Rough figures, taken from calculations and perturbed at random

1. monoclinic HfO2 (space group P21/c), Ca_Hf-La_Hf complex: approximate HSE06 binding energy at E_F = the conduction band's bottom -0.25 eV
2. molybdenite (MoS2) (space group P63/mmc), interstitial H adjacent to the Ta-on-Mo substitution: approximate HSE06 complex binding energy, Ta_Mo(-1) + H_i(+1) → Ta_Mo–H_i(0) 0.36 eV